Rough figures, taken from calculations and perturbed at random

* α-Al2O3 in R-3c, nearest-neighbor pair of F on the O site and a F_O substitution: approximate HSE06 ε(0/-2) referenced to the valence band edge 6.84 eV
* tetragonal SrTiO3, Mg on Ti's site next to Na on Sr's site: approximate HSE06 (remark: sensitive to the host's soft mode; the perfect host can distort, which the reference lacks; the host may rearrange around Mg_Ti–Na_Sr(0); the host may rearrange around Mg_Ti–Na_Sr(-1)) transition level above valence band (0/-1) 0.52 eV
* cubic Y2O3 in Ia-3, single H interstitial paired with an extra H atom between lattice sites at nearest-neighbour distance: approximate HSE06 transition level above valence band (+2/0) 3.84 eV
* monoclinic HfO2 in P21/c, Si_Hf-Ti_Hf pair: approximate HSE06 (remark: some electrons of Si_Hf–Ti_Hf(-3) may be the host's own) ε(-2/-3) referenced to the valence band edge 5.51 eV
* wurtzite ZnO, one S atom in place of a host O atom as a nearest neighbour of a single N atom replacing O: approximate HSE06 (remark: N_O–S_O can rearrange into a lower defect) ε(+2/+1) referenced to the valence band edge 0.63 eV
* wurtzite GaN in P63mc, Cd on the Ga sublattice as a nearest neighbour of S occupying one N site: approximate HSE06 ε(+1/0) − E_V -0.34 eV
* hafnon (HfSiO4), single La atom replacing Hf adjacent to La substituting for Hf: approximate HSE06 thermodynamic -1/-2 level above the valence band 1.04 eV
* diamond (C), Al in place of one C atom: approximate HSE06 ε(+1/0) above the valence band maximum -0.04 eV
* fluorite CaF2, vacant Ca site next to a Ca vacancy: approximate HSE06 (remark: the host may rearrange around v_Ca–v_Ca(0); the host may rearrange around v_Ca–v_Ca(-1)) (0/-1) level measured from the valence band maximum 1.56 eV
* rutile SnO2 in P42/mnm, complex of Al in place of one Sn atom and N replacing an O atom: approximate HSE06 (remark: Al_Sn–N_O(+3) has rearranged away from the named sites) ε(+3/-1) referenced to the valence band edge 1.71 eV
* zircon, ZrSiO4, 1NN complex of P at a site normally held by Si with a single Zr vacancy: approximate HSE06 (remark: the host may rearrange around P_Si–v_Zr(+2); a lower state of P_Si–v_Zr(+2) may be missing; the host may rearrange around P_Si–v_Zr(+1); P_Si–v_Zr can rearrange into a lower defect) +2/+1 thermodynamic level (from VBM) 0.81 eV
* 2H-WSe2, first-neighbour pair formed by a vacancy on the W sublattice and the Nb-on-W substitution: approximate HSE06 -2/-3 thermodynamic level (from VBM) 1.57 eV
* HfZrO4 in Pc, substitutional Ta on the Hf sublattice beside N replacing an O atom, an ordered alloy: approximate HSE06 energy of the -1/-2 transition above the valence band top 4.91 eV
* InGaZnO4 in P2/m, N on O's site next to interstitial H, an ordered alloy: approximate HSE06 (remark: N_O–H_i(+5) may not be converged) transition level above valence band (+5/0) 0.58 eV
* monoclinic ZrO2 in P21/c, Ga_Zr-Si_Zr complex: approximate HSE06 (remark: the host may rearrange around Ga_Zr–Si_Zr(+1)) transition level above valence band (+1/0) 1.07 eV
* quartz (SiO2) in P3221, Al_Si-Mg_Si complex: approximate HSE06 (remark: Al_Si–Mg_Si(-3) may not be converged) energy of the -2/-3 transition above the valence band top 5.25 eV
* 4H-SiC, N atom occupying a C site next to a V_C vacancy: approximate HSE06 transition level above valence band (+1/0) 2.01 eV
* diamond cubic Si in Fd-3m, nearest-neighbour pair of Al on the Si sublattice and a single Pt atom replacing Si: approximate HSE06 0/-1 level relative to the VBM 0.82 eV
* β-Ga2O3 in C2/m, nearest-neighbour pair of an extra H atom between lattice sites and one S atom in place of a host O atom: approximate HSE06 (remark: S_O–H_i(+5) may not be converged; the host may rearrange around S_O–H_i(+5)) transition level for +5/+3 relative to the VBM 1.26 eV